Approximate values from a learned model

calcium rhodium germanide (Ca2RhGe) (R3m, #160) by ML-r2SCAN+rVV10 → volume 28 Å³/atom
Ba-Zn-Ga compound BaZn2Ga (Amm2, #38) by ML-r²SCAN → Poisson ratio 0.28
LaSi on top of O-terminated diamond(100) by ML-r2SCAN with HSE06 band edges (remark: this method failed a lab check) → hole barrier 1.8 eV
NiB on top of AlGaSb2(001) by ML-r2SCAN with HSE06 band edges (remark: this method failed a lab check) → hole barrier 0.4 eV